Predictions of a model fitted to DFT for possibly hypothetical materials (not first-principles results):

Task: estimate the ML-DFT-r2SCAN result for HgBi6V4O20 (P-1).
Answer: formation energy per atom -1.89 eV/atom

Q: What does ML-DFT-r2SCAN give for the point defect v_S (q = 0) in In5As3S3 (P31m) (μ_S at the S-rich limit)?
A: The E_f is 2.18 eV.

Q: What does ML-DFT-r2SCAN give for NaYF4 (I41/a) (temperature: 300)?
A: The mean κ_lat at 300 K with no phonon–isotope scattering (r2SCAN phonon BTE) is 2.39 W/m·K.

Task: estimate the ML-DFT-PBEsol result for V3S4 (trivanadium tetrasulfide) (Immm).
Answer: bulk modulus K 115 GPa